| compound | symmetry | theory | CBM effective mass [mₑ] |
|---|---|---|---|
| Sn₁₅H₂₀C₁₅I₂ | #2 | ML-r²SCAN+rVV10 | 0.62 |
| C₇H₉CuIN | #15 | ML-r²SCAN+rVV10 | 3.8 |
| Sr₂B₆O₁₁ | #13 | ML-r²SCAN+rVV10 | 0.63 |
| Fr₂VI₆ | #139 | ML-r²SCAN+U+rVV10 | 1.57 |
| ordered Hg₀.₁₂₅Zn₁.₈₇₅SiO₄ | #1 | ML-r²SCAN | 0.45 |
| BaCaMgF6 | Imma | ML-r²SCAN | 0.57 |
| Bi(CO₃)F | #55 | ML-r²SCAN | 0.99 |
| KBeAs | #62 | ML-r²SCAN+rVV10 | 0.91 |
| PmScSiO₅ | #14 | ML-r²SCAN+rVV10 | 2.65 |
| Si(CN₂)₂ | #74 | ML-HSE06 with spin-orbit coupling where it matters, over all directions | 1.04 |
| BaNb₂O₆ | #51 | ML-r²SCAN | 0.70 |
| BaSr₃La₃YIn₄S₁₆ | #19 | ML-r²SCAN+rVV10 | 0.75 |